Estimates, from a fitted model

# ML-estimated thermal conductivity [W/(m K)]; ML-estimated Young modulus [GPa]
Y0.98Sc0.02PO4: 9.6, 165
YbTa2Mg2P4As2: 2.46, 129
hexagonal CoAlY3S7 (space group P6_3, #173): 1.43, 87
InGeS3: 1.89, 47.5
RhBrO: 9.5, 58
NiMo2S4: 3.20, 143
In2Zn2O5: 12.4, 141
KSeF5: 0.86, 19.8
Pd2LaNaO6: 3.59, 155
Ca0.53Co2.47P2O8: 3.23, 135
Sb4S3: 0.96, 44.4
CuCo0.57Sn1.43S4: 1.01, 78
BeAl1.96Cr0.04O4: 25.2, 389
BiZnCs3Se4: 0.395, 23.6
Cs3Te4As9O32: 1.66, 66
ZnGe0.95Si0.05P2: 23.7, 131
Sm2Hf2O7: 1.96, 235
Al5Be6Na2CsO15: 3.28, 140
Ca3N8O6V6: 4.29, 115
La2C2O7: 2.15, 101
Mg0.7Zn0.3As4: 2.02, 73
Cu3Se4: 6.4, 48.3
CdSrSi2As4: 2.44, 69
Ba2Nd2ZnSb4: 0.76, 62